Surrogate-model predictions (not simulated directly).

ML-r2SCAN meta-GGA predicts that Mg₄Au₇Sn₆ (Im3̄m, cubic) has a predicted band gap of 0.00 eV.
ML-r²SCAN+U predicts that Sr₂ScVO₅ (Ima2, orthorhombic) has a shear modulus of elasticity of 71 GPa.
ML-r²SCAN+rVV10 gives the Ta₂S bilayer (remark: this method failed a lab check) a work of separation of 0.622 J m-2.
ML-HSE06 hybrid DFT gives amorphous As46Al45Sr9 oxynitride with 14% N (remark: a learned potential made the glass) a predicted bandgap with tail states of 4.05 eV.
ML-r²SCAN+rVV10 predicts that Sn3Te2Se (P-3m1) has an incompressibility of 49.1 GPa.
ML-r²SCAN+rVV10 gives GeSiTeSe glass (atomic ratio Ge:Si:Te:Se = 19:10:63:8) (remark: a learned potential made the glass) an E of 18.9 GPa.
ML-r²SCAN+rVV10 gives Fe₄Co₈Ru₃ (P6₄22, hexagonal) an enthalpy of formation of 0.07 eV atom⁻¹.
ML-r²SCAN+rVV10 with HSE06 band edges gives Ti(0001) on ZnTiO3(0001) (ilmenite structure) a φBn of 0.71 eV.
ML-r²SCAN with HSE06 band edges gives Zr5Ge3 on β-Ga2O3(001) (remark: this method failed a lab check) a φBn of -0.03 eV.
ML-r2SCAN meta-GGA gives the Gd₂Ru₃Ge₅(010) surface (Ibam, orthorhombic) a WF of 4.07 eV.
ML-r²SCAN+rVV10 gives bilayer Ta2Te3 (remark: this method failed a lab check) a work of separation of 0.352 J m-2.
ML-r2SCAN meta-GGA gives a dilute Ca solute in Pt (Fm-3m) a heat of solution with respect to the pure elemental solute of -2.30 eV.
ML-r2SCAN meta-GGA gives La₂Ru₃AgSi₄ (P4̄m2, tetragonal) a Drude plasma frequency of 3.53 eV.
ML-r²SCAN+rVV10 gives Ca₂LaScSe₄ (P2/m, monoclinic) an enthalpy of formation of -2.14 eV atom⁻¹.
ML-r²SCAN+rVV10 gives HgMgTe2 (Pmn21) (at 300 K) a phonon thermal conductivity of the isotopically pure crystal of 0.82 W m⁻¹ K⁻¹.
ML-GGA-PBEsol predicts that the Ba₆Sn₂Ge(101̄0) surface (P6̄2m, hexagonal) has a WF of 2.06 eV.